Formula, Space group, System, Theory, Remark, Result
CrSnS2, C2/m, -, ML-r²SCAN, -, ΔE_f -0.7 eV/atom
ScZrN2, Pbam, -, ML-PBEsol, -, modulus of rigidity 173 GPa
Ba3Zr2Nb2S12, Pn-3m, -, ML-HSE06, -, predicted band-gap energy 0.7 eV
Mg10Mn3V2O18, Amm2, -, ML-r2SCAN+U, -, compression modulus 156 GPa
amorphous Al68Zr32 oxynitride with 41% N, -, -, ML-r2SCAN+rVV10, a learned potential made the glass, dens. 4.1 g/cm^3
ScNb4FeSiC, Cm, -, ML-HSE06, -, predicted band-gap energy 0.0 eV
Mg3In2S6, R3, -, ML-r2SCAN+rVV10, -, ΔE_f -1.2 eV/atom
Cu2MgGeTe3Se, Cm, "selenium-site vacancy, growth conditions giving the lowest defect formation energy", ML-r2SCAN+rVV10 with HSE06 band edges, further charges may be stable, defect formation enthalpy with the Fermi energy at midgap 1.9 eV
interface between PdSb2 and ZnO(000-1), -, -, ML-r2SCAN with HSE06 band edges, this method failed a lab check, barrier height Φ_Bn 0.8 eV
Na2ZnPH, P21/m, -, ML-HSE06, -, predicted band-gap energy 2.4 eV
amorphous Zn51In43Zr6 oxide, -, -, ML-r2SCAN+rVV10, a learned potential made the glass, formation energy -1.8 eV/atom
"amorphous BMgOxNy (B:Mg = 51:49, O:N = 71:29)", -, -, ML-r2SCAN with HSE06's shift, a learned potential made the glass; this method failed a lab check, predicted optical band gap E_g from the Tauc plot 5.2 eV
Co3VSe4, R3m, "(01-12) surface, from the bulk band edges", ML-r²SCAN, -, ionization potential 5.2 eV
YScU4B12C6, P6/mmm, -, ML-r²SCAN, -, ΔE_f -0.6 eV/atom
ordered In0.875Al0.125Sb, F-43m, hydrogen interstitial, "an ML model of the study of a defect (r2SCAN+rVV10, against HSE06's band edges)", further charges may be stable, ΔH_f of the defect at E_F = E_VBM + E_g/2 in its most favorable growth limit 1.8 eV
C12H12HgI2N2, P21, -, ML-r2SCAN+rVV10, -, ΔE_f 0.0 eV/atom
RaIn2Te4(001), I422, -, ML-r2SCAN+rVV10, -, ionization potential 4.4 eV
"InGaAs (In fraction 0.375)/In0.125Ga0.875As0.625P0.375 heterostructure, coherently strained to (110)-oriented In0.625Ga0.375P", -, -, ML-HSE06+SOC, this method failed a lab check, conduction band offset (In0.125Ga0.875As0.625P0.375 relative to In0.375Ga0.625As) 0.2 eV
Na3Y2InF12, C2/c, -, ML-HSE06, -, predicted band-gap energy 7.6 eV
Ti3Te2, R-3c, (11-23) surface, ML-r²SCAN, -, work function Φ 3.8 eV
Tl3BiS3, P21/m, T = 300 K, ML-r2SCAN+rVV10, -, lattice thermal conductivity κ_pure of isotopically pure material 0.6 W/mK
amorphous In0.79Ba0.21O1.395, -, -, ML-r²SCAN, a learned potential made the glass, dielectric constant κ (static) 15
MgNiW2O8, P1, -, ML-r2SCAN+U, -, hole mass 5 m0
AcNb4O6, P4/mmm, -, ML-r²SCAN, -, ΔE_f -2.7 eV/atom